Surrogate-model predictions (not first-principles results).

amorphous Pt51Hf39Y10 oxide by ML-r2SCAN+rVV10 (remark: a learned potential made the glass) => density ρ 8.42 g/cc
melt-quenched amorphous Si₀.₇₂Ca₀.₁₄Y₀.₁₄O₀.₇₇N₀.₆₈ by ML-r2SCAN+rVV10 (remark: a learned potential made the glass) => density ρ 3.21 g/cc
amorphous W53Lu41B6 oxynitride with 35% N by ML-r2SCAN+rVV10 (remark: a learned potential made the glass) => density ρ 8.08 g/cc
melt-quenched amorphous Sb₄₅Ge₂₃P₁₇Pt₁₅ by ML-r2SCAN+rVV10 (remark: a learned potential made the glass) => density ρ 6.73 g/cc
amorphous Hf65Bi35 oxynitride with 50% N by ML-r2SCAN+rVV10 (remark: a learned potential made the glass) => density ρ 9.52 g/cc
melt-quenched amorphous S₃₉Ge₂₅Te₂₂Ta₁₄ by ML-r2SCAN+rVV10 (remark: a learned potential made the glass) => density ρ 4.93 g/cc
melt-quenched amorphous Al₂O₃-GeO₂-Ta₂O₅ (molar ratio 26.5:52.9:20.6) by ML-r2SCAN+rVV10 (remark: a learned potential made the glass) => density ρ 4.97 g/cc
amorphous Ta29Zr27Hf25Ti19 oxide by ML-r2SCAN+rVV10 (remark: a learned potential made the glass) => density ρ 6.97 g/cc
melt-quenched amorphous Si₀.₆₇La₀.₂₉Zr₀.₀₄O₁.₂₄N₀.₄₁ by ML-r2SCAN+rVV10 (remark: a learned potential made the glass) => density ρ 4.05 g/cc
amorphous In25Sb17As5Se53 by ML-r2SCAN+rVV10 (remark: a learned potential made the glass) => density ρ 5.48 g/cc
a-Ni₄₉P₂₇Fe₂₄ by ML-r²SCAN (remark: a learned potential made the glass) => density ρ 7.44 g/cc
melt-quenched amorphous Si₅₂Ni₄₈ by ML-r²SCAN (remark: a learned potential made the glass) => density ρ 5.92 g/cc